Estimated by a model fitted to DFT

crystal  theory  remark  interfacial work of separation [J m⁻²]
P63/mmc PtSn(10-11) on I4/mmm Pr2O2Te(101)  ML-r²SCAN+rVV10  this method failed a lab check: work of separation  1.57
P-3m1 Ta2C(0001) on P-4m2 AlGaAs2(001) [zincblende (100)]  ML-r²SCAN+rVV10  this method failed a lab check: work of separation  2.61
rock-salt HoS(100)/hexagonal FeSn(0001) interface  ML-r²SCAN+rVV10  -  1.82
P63/mmc Hf2S(0001) on P63/mmc Ru(0001)  ML-r²SCAN+rVV10  -  5.18
kesterite Cu₂ZnGeTe₄(001)/rock-salt TbN(100) interface  ML-r²SCAN+rVV10  -  1.08
rock-salt PaN(100)/cubic Cu₃TaS₄(100) interface  ML-r²SCAN+rVV10  this method failed a lab check: work of separation  1.72
Pnnm PtGe2(010) on P42/mnm TiO2(100)  ML-r²SCAN+rVV10  this method failed a lab check: work of separation  0.69
cubic ZrOS(110)/fluorite-type HgF₂(110) interface  ML-r²SCAN+rVV10  -  2.11
cubic ThN(100)/bcc Mo(100) interface  ML-r²SCAN+rVV10  -  2.92
Pnma GeSe(100) on Fm-3m K2PtCl6(111)  ML-r²SCAN+rVV10  -  0.27
cubic YSb(100)/tetragonal InBi(001) interface  ML-r²SCAN+rVV10  -  0.47
TiC(110) with a CuAu(101) overlayer  ML-r²SCAN+rVV10  this method has passed no lab check, and failed one on pairs that react  3.14
monoclinic Ni₃Sn₄(100)/cubic TiIr₃(110) interface  ML-r²SCAN+rVV10  -  4.35
trigonal ZrTe₂(0001)/tetragonal NbAs(103) interface  ML-r²SCAN+rVV10  -  0.53
P-421m AgYTe2(001) on Pca21 ZrO2(100)  ML-r²SCAN+rVV10  -  0.8
orthorhombic Nb₃B₄(001)/tetragonal InGaP₂(100) [zincblende (110)] interface  ML-r²SCAN+rVV10  this method failed a lab check: work of separation  2.79
P63mc InN(10-10) on P42/ncm AuBr(001)  ML-r²SCAN+rVV10  -  0.36
P63/mmc PtSb(10-10) on Pnma LaLuO3(100)  ML-r²SCAN+rVV10  this method failed a lab check: work of separation  0.75
rhombohedral ZnSnF₆(112̄0)/foordite SnNb₂O₆(001) interface  ML-r²SCAN+rVV10  -  0.82
cubic Cu₃Au(100)/cubic LaRh₂(110) interface  ML-r²SCAN+rVV10  -  3.19
Pm-3m YAg(110) on P6/mmm NbB2(10-11)  ML-r²SCAN+rVV10  -  2.76
rhombohedral RbSmO₂(0001)/tetragonal AgYTe₂(100) interface  ML-r²SCAN+rVV10  -  0.3
β′-TaRu(101)/tetragonal Ti₂N(210) interface  ML-r²SCAN+rVV10  -  4.1
TaN(101̄0) (P6̄2m)/orthorhombic NiGe(011) interface  ML-r²SCAN+rVV10  -  3.19